{"compound": "Ca3Sn4Te10As5P", "space_group": "C2/m, no. 12", "method": "ML-r²SCAN+rVV10", "effective mass of holes [m0]": 0.267}
{"compound": "Ba3Sr21As8N8", "space_group": "Pm-3m, no. 221", "method": "ML-DFT-r2SCAN", "static k value": 50.1}
{"compound": "Ti4Nb3Al3Ru3", "space_group": "Cmcm, no. 63", "method": "ML-DFT-r2SCAN", "estimated band gap [eV]": 0.00}
{"compound": "Ga6AlAs4Se4", "space_group": "F-43m", "method": "ML-r²SCAN+rVV10", "bulk modulus [GPa]": 60}
{"compound": "Rh(111)–BiOCl(001) interface", "method": "ML-r²SCAN+rVV10 with HSE06 band edges", "ΦBn [eV]": 0.05}
{"compound": "TiZn12", "space_group": "I4/mmm, no. 139", "system": "neutral missing Ti atom, Ti-rich regime", "method": "ML-DFT-r2SCAN", "formation energy E_f [eV]": 2.10}
{"compound": "Ca3Al2As4", "space_group": "C2/c", "system": "As on Al's site, in the growth that favours it most", "method": "ML-r²SCAN with HSE06 band edges", "remark": "further charges may be stable", "formation energy for EF in the middle of the band gap [eV]": 1.18}
{"compound": "amorphous Hf0.9Al0.1O1.19N0.51 on InAlAs2", "method": "ML-r²SCAN with hybrid band edges", "remark": "a learned potential made the glass; this method failed a lab check", "band offset CBM(insulator) − CBM(semiconductor) [eV]": 1.30}